At the ML-r²SCAN shifted to the HSE06 gap level, Rb2KTl3F12 (space group R-3m) shows a refractive index at 589 nm (across c) of 1.52. According to ML-r²SCAN, Sr2Zn2Sn3 (space group Ibam) has a resistivity times mean free path of 36.0 ×10⁻¹⁶ Ω m². According to ML-r²SCAN, ZrNb2C3 (space group Immm) has a unscreened plasma energy of free electrons of 6.08 eV. At the ML-r²SCAN+rVV10 level, Ca8Ir2N (space group C2/m) shows an interband ε2 (1.25 eV) of 15.1. At the ML-r²SCAN level, Sr2Cd7Zn (space group P4mm) shows a width of hyperbolic range of 0.000 eV. At the ML-r²SCAN level, MnCuSn4 (space group P4/mmm) (remark: probably metallic, and in good metals electrons carry most of the heat) shows a minimum lattice thermal conductivity of 0.508 W/(m K). According to ML-r²SCAN + SOC, Rb2ZnIr2O6 (space group C2/m) has a conduction spin splitting of 0.0 meV. According to ML-r²SCAN, UIr3Si2 (space group P6/mmm) has a resistivity times mean free path along worst axis of 35.2 ×10⁻¹⁶ Ω m².